Calculated results with some random noise added

compound	space group	case	theory	remark	result
wurtzite AlN	P63mc	C on N's site next to C on N's site	approximate DFT-HSE06	-	(2+/0) charge transition level above the VBM 0.98 eV
diamond cubic Si	Fd-3m	H interstitial defect complexed with a substitutional Pd impurity	approximate DFT-HSE06	-	acceptor ionization energy (0/1−) 0.74 eV
β-Ga2O3	C2/m	Ga self-interstitial complexed with a Ca-on-Ga substitution	approximate DFT-HSE06	-	(2+/0) charge transition level above the VBM 4.16 eV
MgO	Fm-3m	Ga on Mg's site next to Ga on Mg's site	approximate DFT-HSE06	-	(2+/0) charge transition level above the VBM 5.3 eV
α-quartz SiO2	P3221	S on O's site next to Zr on Si's site	approximate DFT-HSE06	-	acceptor ionization energy (0/1−) 7.36 eV
monoclinic HfO2	-	O vacancy complexed with a Sc-on-Hf substitution	approximate DFT-HSE06	-	(1−/2−) charge transition level above the VBM 5.7 eV
β-Si3N4	-	P-on-Si substitution complexed with a B-on-Si substitution	approximate DFT-HSE06	some electrons of B_Si–P_Si(-4) may be the host's own; B_Si–P_Si(-4) may not be converged	(2−/4−) charge transition level above the VBM 6.06 eV
HfSiO4	I41/amd	vacancy of Hf next to interstitial H	approximate DFT-HSE06	the host may rearrange around v_Hf–H_i(+2); the host may rearrange around v_Hf–H_i(+1)	(2+/1+) charge transition level above the VBM 0.45 eV
2H-WS2	-	H interstitial defect complexed with an O-on-S substitution	approximate DFT-HSE06	at or just beyond a band edge in HSE06	acceptor ionization energy (0/1−) 1.24 eV
baddeleyite (ZrO2)	-	Ca-on-Zr substitution	approximate DFT-HSE06	the host may rearrange around Ca_Zr(0)	(0/2−) charge transition level above the VBM 1.09 eV
hexagonal La2O3	-	La vacancy complexed with an Y-on-La substitution	approximate DFT-HSE06	the host may rearrange around Y_La–v_La(0); the host may rearrange around Y_La–v_La(-1)	acceptor ionization energy (0/1−) 1.09 eV
zinc-blende GaAs	F-43m	As on Ga's site next to C on As's site	approximate DFT-HSE06	-	(1+/0) charge transition level above the VBM 0.47 eV
alpha-Al2O3	R-3c	O self-interstitial complexed with a La-on-Al substitution	approximate DFT-HSE06	-	(1+/0) charge transition level above the VBM 1.95 eV
argutite (GeO2)	-	N-on-O substitution complexed with a N-on-O substitution	approximate DFT-HSE06	-	acceptor ionization energy (0/1−) 2.78 eV
cubic BN	-	H interstitial defect complexed with a B vacancy	approximate DFT-HSE06	-	(1+/0) charge transition level above the VBM 0.14 eV
wurtzite BeO	P63mc	B on Be's site next to a vacancy of Be	approximate DFT-HSE06	some electrons of B_Be–v_Be(-5) may be the host's own; B_Be–v_Be(-5) may not be converged	(3−/5−) charge transition level above the VBM 9.32 eV
cubic Y2O3	-	F-on-O substitution complexed with a Ca-on-Y substitution	approximate DFT-HSE06	a level of Ca_Y–F_O(-1) may be missing	acceptor ionization energy (0/1−) 5.47 eV
alpha-GaN	-	In-on-Ga substitution complexed with a Fe-on-Ga substitution	approximate DFT-HSE06	-	acceptor ionization energy (0/1−) 2.58 eV
rhombohedral perovskite AlLaO3	-	O vacancy complexed with a Mg-on-Al substitution	approximate DFT-HSE06	-	(1+/0) charge transition level above the VBM 4.18 eV
ZB InP	-	Ga-on-P substitution	approximate DFT-HSE06	-	acceptor ionization energy (0/1−) 0.98 eV
Ge-I	-	substitutional Al impurity complexed with a substitutional Al impurity	approximate DFT-HSE06	-	(1−/2−) charge transition level above the VBM 0.03 eV
cubic ZnTe	F-43m	P-on-Te substitution complexed with a P-on-Te substitution	approximate DFT-HSE06	-	(0/2−) charge transition level above the VBM -0.5 eV
diamond (C)	-	substitutional Be impurity	approximate DFT-HSE06	-	acceptor ionization energy (0/1−) 1.87 eV
4H-SiC	-	O interstitial defect complexed with a P-on-Si substitution	approximate DFT-HSE06	at or just beyond a band edge in HSE06	(2+/1+) charge transition level above the VBM 0.63 eV